# Surrogate-model predictions (not first-principles results)

Task: estimate the ML-HSE06 hybrid DFT result for RbCePuUTlS6 (P4mm).
Answer: predicted band gap 1.82 eV

Task: estimate the ML-HSE06 hybrid DFT result for La<sub>2</sub>O<sub>5</sub>Pt (P2<sub>1</sub>, #4).
Answer: predicted band gap 2.69 eV

Q: What does ML-HSE06 hybrid DFT give for AgK<sub>2</sub>Np<sub>2</sub>S<sub>6</sub> (C2/m, #12)?
A: The predicted band gap is 0.12 eV.

Q: What does ML-HSE06 hybrid DFT give for AlBaLaO<sub>8</sub>PbSc<sub>2</sub> (Pc, #7)?
A: The predicted band gap is 4.63 eV.

Q: What does ML-GW (G₀W₀@r²SCAN) give for NbSiO4 (I41/amd)?
A: The predicted band gap is 2.15 eV.

Q: What does ML-HSE06 hybrid DFT give for Mn2Rh2O7 (C2/m)?
A: The predicted band gap is 0.22 eV.

Q: What does ML-HSE06 hybrid DFT give for BaHfO<sub>6</sub>W (P-1, #2)?
A: The predicted band gap is 5.09 eV.

Task: estimate the ML-HSE06 hybrid DFT result for Cl<sub>6</sub>Cs<sub>2</sub>LiRh (P-3m1, #164).
Answer: predicted band gap 3.50 eV

Q: What does ML-HSE06 hybrid DFT give for NaO<sub>12</sub>TaW<sub>3</sub> (R-3c, #167)?
A: The predicted band gap is 4.49 eV.

Q: What does ML-HSE06 hybrid DFT give for K9Cd4Ir (P-3m1)?
A: The predicted band gap is 0.00 eV.

Task: estimate the ML-HSE06 hybrid DFT result for F<sub>6</sub>S<sub>2</sub>SeSi<sub>3</sub> (Ama2, #40).
Answer: predicted band gap 4.92 eV

Task: estimate the ML-DD-r²SCANH with spin-orbit coupling result for AgLaSe<sub>7</sub>SiY<sub>2</sub> (C2/c, #15).
Answer: predicted band gap 2.41 eV

Q: What does ML-HSE06 hybrid DFT give for Cr<sub>3</sub>NiO<sub>24</sub>S<sub>6</sub> (R3, #146)?
A: The predicted band gap is 0.40 eV.

Task: estimate the ML-HSE06+D3 result for NaZn2InTe4 (I-42m).
Answer: predicted band gap 1.86 eV

Q: What does ML-HSE06 hybrid DFT give for BrCs<sub>2</sub>I<sub>5</sub>Re (I4mm, #107)?
A: The predicted band gap is 2.11 eV.

Task: estimate the ML-HSE06 hybrid DFT result for Hg<sub>12</sub>I<sub>6</sub>O<sub>2</sub>S (R3m, #160).
Answer: predicted band gap 1.18 eV